Estimates from a network trained on simulations for real and hypothetical materials (not calculations):

We ran ML-r2SCAN on Ca3AlFePd6 (Imma) and found that its −Re(ε)/Im(ε) at a wavelength of 633 nm is 0.32. When Ca3Zn8Ta (R3m) is calculated with ML-r2SCAN, the −Re(ε)/Im(ε) at a wavelength of 633 nm is 0.52. When Ca5Pd2Ag (I4/mcm) is calculated with ML-r2SCAN, the −Re(ε)/Im(ε) at a wavelength of 633 nm is 0.95. We ran ML-r2SCAN on MgCu2Zn6 (P6/mmm) and found that its −Re(ε)/Im(ε) at a wavelength of 633 nm is 0.70. When Ba5Mg4ZrZnCu2Pd8 (P4/mmm) is calculated with ML-r2SCAN, the −Re(ε)/Im(ε) at a wavelength of 633 nm is 0.33. When Ba2In5Ge (Pccm) is calculated with ML-r2SCAN, the −Re(ε)/Im(ε) at a wavelength of 633 nm is 0.11. When AlGa2NiPdPt3 (P3m1) is calculated with ML-r2SCAN, the −Re(ε)/Im(ε) at a wavelength of 633 nm is 0.24. When Y8Ni3AgPt3Au (R-3m) is calculated with ML-r2SCAN, the −Re(ε)/Im(ε) at a wavelength of 633 nm is 0.27.